Machine-learning estimates, not calculations

compound & theory & remark & result \\
\hline
film of Fddd TiSi₂(001) on P4̄m2 AlInP₂(100) [zincblende (110)] & estimated r²SCAN+rVV10 & this method failed a lab check: work of separation & work of separation per unit area 1.55 J m⁻² \\
film of Fm3̄m ThN(111) on F4̄3m BP(111)B & estimated r²SCAN+rVV10 & this method failed a lab check: work of separation & work of separation per unit area 3.04 J m⁻² \\
film of P3̄m1 CaMg₂Sb₂(0001) on Fm3̄m Li₃Sb(111) & estimated r²SCAN+rVV10 & - & work of separation per unit area 1.24 J m⁻² \\
film of Fm3̄m Cu(110) on P3̄m1 Nd₂O₂Se(0001) & estimated r²SCAN+rVV10 & this method failed a lab check: work of separation & work of separation per unit area 1.34 J m⁻² \\
Cu3Au(111) on CoSi2(111) (fluorite structure) & estimated r²SCAN+rVV10 & this method has passed no lab check, and failed one on pairs that react & interface separation energy 2.84 J m⁻² \\
film of P6₃/mmc Co(0001) on C2/m In₂Si₂O₇(110) & estimated r²SCAN+rVV10 & this method failed a lab check: work of separation & work of separation per unit area 1.49 J m⁻² \\
film of Cmcm HfSi₂(021) on Pm3̄m KTaO₃(110) & estimated r²SCAN+rVV10 & this method failed a lab check: work of separation & work of separation per unit area 1.14 J m⁻² \\
Fm-3m HfN(100) on Fm-3m HoTe(100) & estimated r²SCAN+rVV10 & - & work of separation per unit area 1.27 J m⁻² \\
film of I4̄ Ni₃P(100) on Pm3̄m Pd₃Sn(100) & estimated r²SCAN+rVV10 & - & work of separation per unit area 3.24 J m⁻² \\
film of I4/mcm Hf₂Ge(211) on I4/mmm WSi₂(101) & estimated r²SCAN+rVV10 & - & work of separation per unit area 3.6 J m⁻² \\
baddeleyite-structured ZrO₂(001)/Al(111) interface & estimated r²SCAN+rVV10 & this method failed a lab check: a work of adhesion's change between two substrates & interface separation energy 1.28 J m⁻² \\
film of P4mm PbTiO₃(100) on Cmc2₁ Rb₂Se₃(010) & estimated r²SCAN+rVV10 & - & work of separation per unit area 0.74 J m⁻² \\